Estimated by a model fitted to DFT

ML-predicted r²SCAN+rVV10 run on I41/amd Sn(101) on Pnma PdGe(111) finished: ideal work of separation = 1.93 J/m2
ML-predicted r²SCAN+rVV10 run on orthorhombic SrNbO₃ (010) on fcc Al (110) finished: ideal work of separation = 1.91 J/m2
ML-predicted r²SCAN+rVV10 run on palmierite-type Ba₃P₂O₈ (011̄5) on rhombohedral Sr₃P₂O₈ (011̄5) finished: ideal work of separation = 1.77 J/m2
ML-predicted r²SCAN+rVV10 run on rhombohedral RbHoS₂ (101̄4) on orthorhombic Ca₂SiO₄ (010) finished: ideal work of separation = 0.9 J/m2
ML-predicted r²SCAN+rVV10 run on AlB2-type ThNi₂ (0001) on cubic NiAl (110) finished: ideal work of separation = 3.71 J/m2
ML-predicted r²SCAN+rVV10 run on hexagonal CdS (101̄0) on tetragonal Bi₂O₂Se (112) finished: ideal work of separation = 0.6 J/m2
ML-predicted r²SCAN+rVV10 run on P63/mmc Tl(10-10) on I4/mcm Hf2Ge(101) finished: ideal work of separation = 1.65 J/m2
ML-predicted r²SCAN+rVV10 run on cubic K₂O (111) on antifluorite Na₂O (110) finished: ideal work of separation = 0.54 J/m2
ML-predicted r²SCAN+rVV10 run on perovskite CaSnO₃ (001) on palmierite-type Ba₃V₂O₈ (011̄2) finished: ideal work of separation = 1.25 J/m2
ML-predicted r²SCAN+rVV10 run on orthorhombic HfSi (210) on orthorhombic Si₂N₂O (110) (remark: this method failed a lab check: work of separation) finished: ideal work of separation = 2.07 J/m2
ML-predicted r²SCAN+rVV10 run on hexagonal AlN (101̄0) on orthorhombic GeF₂ (101) finished: ideal work of separation = 2.15 J/m2
ML-predicted r²SCAN+rVV10 run on PbFCl-type LaSF (001) on orthorhombic SrHfO₃ (101) finished: ideal work of separation = 1.46 J/m2
ML-predicted r²SCAN+rVV10 run on cubic YPd₃ (111) on tetragonal Pt₃Ge (101) finished: ideal work of separation = 3.48 J/m2
ML-predicted r²SCAN+rVV10 run on WC-type MoP (101̄0) on cubic Mo₃Ge (100) finished: ideal work of separation = 3.69 J/m2
ML-predicted r²SCAN+rVV10 run on AgMg (110)/Ta-terminated TaN (0001) (tungsten carbide structure) (remark: this method has passed no lab check, and failed one on pairs that react) finished: ideal work of separation = 3.53 J/m2
ML-predicted r²SCAN+rVV10 run on cubic ZnSe (110) on rhombohedral NaInSe₂ (101̄4) finished: ideal work of separation = 0.45 J/m2